# ML estimates (not simulated directly)

Calculations on a neutral Ge vacancy in ZrGe (space group Cmcm) (Ge-rich) with ML-DFT-r2SCAN yield a formation enthalpy of 2.23 eV.

With ML-r2SCAN+rVV10, we obtain for a neutral Cu vacancy in Cu$_{2}$Al$_{2}$N$_{3}$S (space group C2) (Cu-rich) a formation enthalpy of 1.45 eV.

Calculations on a neutral N vacancy in In2Hf5N3 (space group R-3m) (N-rich) with ML-DFT-r2SCAN yield a formation enthalpy of 3.74 eV.

Calculations on a neutral Hg vacancy in Cd$_{8}$CuHg$_{3}$ (space group I4/mmm) (Hg-rich) with ML-DFT-r2SCAN yield a formation enthalpy of 0.23 eV.